Surrogate-model predictions for real and hypothetical materials

Fd-3m Ag2MoO4(111) on P-3m1 CaMg2As2(0001) / ML-r2SCAN+rVV10 with HSE06 band edges / valence offset (film less substrate): -1.9 eV
cubic CdF2(110)/hexagonal MoS2(0001) / ML-r2SCAN+rVV10 with HSE06 band edges / valence offset (film less substrate): -3.0 eV
cubic BP(111)B/tetragonal CuGaS2(110) / ML-r2SCAN+rVV10 with HSE06 band edges / valence offset (film less substrate): 0.5 eV
cubic AgBr(100)/cubic Ge(100), lattice match 4 / ML-r2SCAN+rVV10 with HSE06 band edges / valence offset (film less substrate): -1.3 eV
orthorhombic Sr2Nb2O7(010)/tetragonal SnO2(110) / ML-r2SCAN+rVV10 with HSE06 band edges / valence offset (film less substrate): 0.8 eV
rhombohedral MgCN2(01-12)/orthorhombic Ca2SiO4(110), lattice match 2 / ML-r2SCAN+rVV10 with HSE06 band edges / valence offset (film less substrate): 0.9 eV
cubic Ge(100)/tetragonal MgSiAs2(001) / ML-r2SCAN+rVV10 with HSE06 band edges / valence offset (film less substrate): 0.9 eV
rhombohedral MgPSe3(0001)/orthorhombic SrZrO3(001) / ML-r2SCAN+rVV10 with HSE06 band edges / valence offset (film less substrate): 0.2 eV
scheelite ZrGeO4(112)/hexagonal GaN(10-10) / ML-r2SCAN+rVV10 with HSE06 band edges / valence offset (film less substrate): -1.8 eV
orthorhombic YF3(010)/SnSe(100) [Pnma] / ML-r2SCAN+rVV10 with HSE06 band edges / valence offset (film less substrate): -6.1 eV
cubic ScN(100)/cubic AlAs(100) / ML-r2SCAN+rVV10 with HSE06 band edges / valence offset (film less substrate): -0.5 eV
F-43m InP(100) on C2/m As2Te3(100) / ML-r2SCAN+rVV10 with HSE06 band edges / valence offset (film less substrate): 0.0 eV
P21/m Zn3Mo2O9(001) on Pnma Sr2Ge(100) / ML-r2SCAN+rVV10 with HSE06 band edges / valence offset (film less substrate): -3.7 eV
orthorhombic YCuS2(100)/cubic LiBr(100) / ML-r2SCAN+rVV10 with HSE06 band edges / valence offset (film less substrate): 1.6 eV
P2/c GdTaO4(001) on P63/m LaBr3(10-11) / ML-r2SCAN+rVV10 with HSE06 band edges (remark: 4f levels left out) / valence offset (film less substrate): -1.4 eV
layered hexagonal MgMoN2(10-12)/trigonal Si3N4(10-10) / ML-r2SCAN+rVV10 with HSE06 band edges / valence offset (film less substrate): 2.1 eV
P63/mmc LiO(0001) on Pnma Sb2Se3(100) / ML-r2SCAN+rVV10 with HSE06 band edges / valence offset (film less substrate): 0.4 eV
rhombohedral Fe2O3(0001)/hexagonal BaAgSb(10-12) / ML-r2SCAN+rVV10 with HSE06 band edges / valence offset (film less substrate): -2.7 eV
rhombohedral BaSnF6(10-10)/cubic ErNiSb(100) / ML-r2SCAN+rVV10 with HSE06 band edges (remark: 4f levels left out) / valence offset (film less substrate): -7.0 eV
Pm-3m KMgF3(100) on Pmna PdP2O6(010) / ML-r2SCAN+rVV10 with HSE06 band edges / valence offset (film less substrate): -0.1 eV
orthorhombic GeSe(001)/scheelite-type CaWO4(001), lattice match 3 / ML-r2SCAN+rVV10 with HSE06 band edges / valence offset (film less substrate): 3.6 eV
rhombohedral Ba2PCl(10-14)/orthorhombic BaMgF4(010) / ML-r2SCAN+rVV10 with HSE06 band edges / valence offset (film less substrate): 6.3 eV
P63mc CdS(11-20) on Fm-3m ZrO2(111) / ML-r2SCAN+rVV10 with HSE06 band edges / valence offset (film less substrate): 1.4 eV
R-3m GeSb2Te4(0001) on Pmn21 Cu2CdSiS4(010) / ML-r2SCAN+rVV10 with HSE06 band edges / valence offset (film less substrate): 1.2 eV